{"formula": "Hf7In16Co10Cu5Si21", "sg": "P2/c", "xc": "ML-r2SCAN meta-GGA", "rms Fermi velocity [×10⁵ m/s]": 3.43}
{"formula": "Ti4W2Al3C3", "sg": "P4mm", "xc": "ML-r2SCAN meta-GGA", "rms Fermi velocity [×10⁵ m/s]": 3.56}